| Compound | Space group | System | Method | Remark | Result |
|---|---|---|---|---|---|
| In8S | C2/m | (211) surface | ML-r²SCAN+rVV10 | - | work function 4.01 eV |
| chromium oxide Cr3O5 | P-1 | - | ML-r²SCAN+U | - | bulk modulus 212 GPa |
| monolayer GaSe/Ta2Se | - | - | ML-r²SCAN+rVV10 | - | unrelaxed work of separation 0.28 J/m² |
| Cmce Ga(001) on C2/c Y2SiO5(11-1), fit 2 | - | - | ML-r²SCAN+rVV10 with HSE06 band edges | this method failed a lab check | electron barrier 2.27 eV |
| Ir(001) on BaF2(110) (fluorite structure) | - | - | ML-r²SCAN+rVV10 | this method failed a lab check | work of separation 0.56 J/m² |
| erbium rhenium titanium nitride Er2Re2Ti2N | P63/mmc | - | ML-r2SCAN meta-GGA | 4f levels left out | estimated band gap 0.00 eV |
| magnesium tin oxide Mg3SnO | Pm-3m | (100) surface plane | ML-r2SCAN meta-GGA | - | surface energy 0.84 J/m² |
| MoBi3Y12O27N | P1 | - | ML-HSE06 hybrid DFT | - | estimated band gap 2.89 eV |